Output of a DFT surrogate for materials that may not exist (not first-principles results).

ML-DFT (r2SCAN) run on monoclinic MoTeO6 (P2_1) finished: sub-gap reflectivity R = 0.149
ML-DFT (r2SCAN) run on tetragonal Fe5B4C2 (I4/m) finished: fractional change in magnetic moment per fractional change in volume = 1.46